Estimates for ideal, clean interfaces

## rhombohedral Ca<sub>2</sub>PI(10-14)/tetragonal BiOI(001) interface
ML-estimated r2SCAN+rVV10 results
work of separation: 0.29 J/m²

## cubic RhSi(111)/hexagonal MoS<sub>2</sub>(0001) interface
ML-estimated r2SCAN+rVV10 results
remark: this method failed a lab check: work of separation
work of separation: 1.27 J/m²

## Pm-3m YbHg(110) on Im-3m W(110)
ML-estimated r2SCAN+rVV10 results
work of separation: 2.93 J/m²

## tetragonal InBi(001)/tetragonal HfO<sub>2</sub>(001) interface
ML-estimated r2SCAN+rVV10 results
remark: this method failed a lab check: work of separation
work of separation: 0.42 J/m²

## tetragonal AgTaF<sub>6</sub>(001)/tetragonal Ca<sub>2</sub>ZnN<sub>2</sub>(001) interface
ML-estimated r2SCAN+rVV10 results
work of separation: 1.15 J/m²

## monoclinic BiVO<sub>4</sub>(010)/cubic C(110) interface
ML-estimated r2SCAN+rVV10 results
work of separation: 2 J/m²

## Pm-3n W(111) on P63/mmc Pm(0001)
ML-estimated r2SCAN+rVV10 results
work of separation: 3.78 J/m²

## C15 YNi<sub>2</sub>(110)/cubic BaNbO<sub>3</sub>(111) interface
ML-estimated r2SCAN+rVV10 results
work of separation: 2.84 J/m²

## Pnma TiSi(001) on Cmcm YGe(001)
ML-estimated r2SCAN+rVV10 results
work of separation: 1.75 J/m²

## cubic YB<sub>6</sub>(110)/ferroelectric orthorhombic ZrO<sub>2</sub>(110) interface
ML-estimated r2SCAN+rVV10 results
remark: this method failed a lab check: work of separation
work of separation: 1.75 J/m²

## cubic HoTe(100)/WC-type ZrTe(10-10) interface
ML-estimated r2SCAN+rVV10 results
work of separation: 0.67 J/m²

## fluorite-type NiSi<sub>2</sub>(110)/hexagonal TlInS<sub>2</sub>(0001) interface
ML-estimated r2SCAN+rVV10 results
remark: this method failed a lab check: work of separation
work of separation: 0.37 J/m²

## cubic YMg(100)/skutterudite IrAs<sub>3</sub>(100) interface
ML-estimated r2SCAN+rVV10 results
remark: this method failed a lab check: work of separation
work of separation: 3.73 J/m²

## rhombohedral KDyS<sub>2</sub>(0001)/orthorhombic Ca<sub>3</sub>GeO(110) interface
ML-estimated r2SCAN+rVV10 results
work of separation: 0.41 J/m²

## B2 TiRe(110)/γ′-Cu<sub>3</sub>Al(100) interface
ML-estimated r2SCAN+rVV10 results
work of separation: 4.27 J/m²

## fluorite-type PtIn<sub>2</sub>(111)/trigonal La<sub>2</sub>O<sub>2</sub>S(0001) interface
ML-estimated r2SCAN+rVV10 results
remark: this method failed a lab check: work of separation
work of separation: 0.65 J/m²